Surrogate-model predictions

## rutile SnO2, C on the O site next to a Sc atom occupying a Sn site
estimated HSE06 results
neutral-state association energy: 3.15 eV

## 4H-CSi in #186, complex of substitutional vanadium on the Si site and substitutional Mn on the Si site
ML-estimated hybrid DFT (HSE06) results
remark: shallow levels aren't counted
transition level above valence band (+1/0): 0.81 eV

## monoclinic HfO2 in P21/c, single N interstitial paired with Na occupying one Hf site at nearest-neighbour distance
ML-estimated HSE06 results
binding energy (positive if they attract) (Na_Hf(0) + N_i(+3) → Na_Hf–N_i(+3)): 1.73 eV

## zinc-blende GaAs, Si_As-Mn_i pair
estimated HSE06 results
binding energy for Si_As(-1) + Mn_i(+1) → Si_As–Mn_i(0): 0.63 eV

## crystalline InGaZnO4, with Ga and Zn ordered in rows, Si on In's site next to Sr on Ga's site
surrogate HSE06 results
remark: shallow levels aren't counted
ε(+2/+1) above the valence band maximum: 0.25 eV

## wurtzite GaN, Ge on Ga's site next to interstitial Be
ML-estimated HSE06 results
complex binding energy for total charge +3: -1.04 eV

## diamond, single O interstitial and N on the C sublattice on neighbouring sites
ML-estimated HSE06 results
remark: shallow levels aren't counted
transition level below conduction band (+1/-1): 3.04 eV

## c-BAs, substitutional F on the As sublattice next to Zr replacing a B atom
ML-predicted HSE06 results
binding energy with pair and constituents neutral: 2.77 eV

## β-silicon nitride in P6₃/m, No. 176, interstitial vanadium diffusion, neutral charge state
ML-predicted HSE06 hybrid DFT results
migration barrier: 0.76 eV

## β-Ga2O3, Ag on Ga's site next to Mg on Ga's site
estimated HSE06 results
remark: shallow levels aren't counted
+1/0 level relative to the VBM: 0.65 eV

## ZrO2 in P42/nmc, Sb_Zr-V_Zr pair in charge state -3, tetragonal
ML-estimated r2SCAN results
migration barrier: 3.24 eV

## rutile GeO2, Na_Ge-Cr_i pair
ML-HSE06 results
complex binding energy for total charge 0: 3.76 eV

## CuAu-I ordered InGaAs2, S at a site normally held by As directly beside Ge substituting for In, an ordered alloy
estimated HSE06 results
binding energy (positive if they attract) (Fermi level at the valence band's top): -0.56 eV

## c-Si, Pd_Si substitutional defect with Cr at a site normally held by Si as its nearest neighbour
ML-estimated HSE06 results
binding energy in the neutral charge state: 1.02 eV

## WC-type TaN, Ni_N–V_N complex
surrogate r2SCAN results
kinetic barrier to long-range diffusion: 4.78 eV

## bulk 2H-MoS2, Fe_Mo-Ga_Mo pair
surrogate HSE06 results
binding energy (positive if they attract) (Fe_Mo(0) + Ga_Mo(-3) → Fe_Mo–Ga_Mo(-3)): -0.19 eV

## 2H-WS2 in P63/mmc, Be on W's site next to Si on W's site
surrogate HSE06 results
remark: shallow levels aren't counted
-1/-2 transition level relative to the CBM (downward): 0.94 eV

## HfZrO4 in Pc, complex of a Mg atom occupying a Zr site and Ta replacing a Hf atom, an ordered alloy
surrogate HSE06 results
pair binding energy at total charge +1: 0.29 eV

## cubic BN, Nb_B-Sr_B complex
surrogate HSE06 results
remark: shallow levels aren't counted
transition level above valence band (+1/0): 3.48 eV

## zinc-blende SiGe, magnesium atom occupying a germanium site beside potassium at a germanium site, an ordered alloy
surrogate HSE06 results
binding energy with the Fermi level at the conduction band's bottom: -0.28 eV

## GaP in F-43m, interstitial S, q = 0, zinc-blende
estimated r2SCAN results
kinetic barrier to long-range diffusion: 0.99 eV

## rutile TiO2, Hf_Ti-La_Ti pair
surrogate HSE06 results
remark: shallow levels aren't counted
0/-1 thermodynamic level (from VBM): 0.49 eV

## sapphire (Al2O3), interstitial Na atom with H at an interstitial site as its nearest neighbour
estimated HSE06 results
binding energy of the 0 complex: 0.96 eV

## wurtzite AlN, Ca occupying one Al site in the first coordination shell of a single Be interstitial
ML-predicted HSE06 results
remark: shallow levels aren't counted
+2/+1 level relative to the VBM: 0.12 eV

## fcc Rh, Li_Rh–V_Rh pair
ML-estimated r2SCAN results
migration barrier: 1.47 eV

## SrTiO3, interstitial N [+5], tetragonal
ML-predicted r2SCAN results
migration barrier: 1.72 eV

## ZnSe in F-43m, arsenic migration by the vacancy mechanism, zinc-blende, on Zn's site, paired with a vacancy of Zn, charge +1
ML-estimated r2SCAN results
long-range migration barrier: 2.06 eV

## CaF2 in Fm-3m, complex of titanium at a calcium site and a lithium atom at an interstitial site
ML-HSE06 results
neutral-state association energy: 1.23 eV

## wurtzite ZnO in P63mc, complex of substitutional La on the Zn sublattice and a Zn atom at an interstitial site
ML-HSE06 results
neutral-state association energy: -0.3 eV

## SnO in P4/nmm, Mg in interstitial configuration with charge +2, tetragonal
surrogate r2SCAN results
migration energy: 0.69 eV

## Cu2O, +3 state of the interstitial Co atom, cuprite
surrogate HSE06 results
activation energy for migration: 0.88 eV

## hafnon, HfSiO4, Ta_Si substitution next to a Si vacancy
ML-predicted HSE06 results
binding energy (positive if they attract) (Fermi level at mid-gap): 1.66 eV